Surrogate-model predictions

Compound & Theory & Remark & Work of separation per unit area [J m-2] \\
\hline
P4/mmm Ba2Nb5O9(001)/P-4m2 InGaAs2(001) [zincblende (100)] stack & ML-estimated r2SCAN+rVV10 & this method failed a lab check: work of separation & 1.27 \\
Fd-3m LuRh2(100)/Pm-3m TiRu(111) stack & ML-estimated r2SCAN+rVV10 & - & 4.33 \\
I4/mmm In(101)/Pm-3m SmRh(111) stack & ML-estimated r2SCAN+rVV10 & - & 2.5 \\
P6/mmm YSi2(11-20) on Pnma Pt3Ge2(100) & ML-estimated r2SCAN+rVV10 & - & 3.11 \\
Fm-3m Rh(110)/P-4m2 InGaAs2(100) [zincblende (110)] stack & ML-estimated r2SCAN+rVV10 & this method failed a lab check: work of separation & 3.39 \\
Cmce CoGe2(110)/Fm-3m SrF2(110) stack & ML-estimated r2SCAN+rVV10 & this method failed a lab check: work of separation & 0.54 \\
I4/m Nb5Te4(100) on Fd-3m HfMo2(110) & ML-estimated r2SCAN+rVV10 & - & 2.09 \\
Im-3m Cs(100)/Im-3m W(100) stack & ML-estimated r2SCAN+rVV10 & - & 0.85 \\
C2/m Pt3Si(110)/P63/mmc Hf(10-11) stack & ML-estimated r2SCAN+rVV10 & - & 5.2 \\
Imm2 Cu2SnTe3(010) on F-43m BeS(110) & ML-estimated r2SCAN+rVV10 & this method failed a lab check: work of separation & 0.24 \\
Cmcm TaB(001) on Fd-3m LuRh2(111) & ML-estimated r2SCAN+rVV10 & - & 5.17 \\
P-6m2 MoP(10-10)/Pmc21 AlInN2(010) [wurtzite (10-10)] stack & ML-estimated r2SCAN+rVV10 & this method failed a lab check: work of separation & 1.94 \\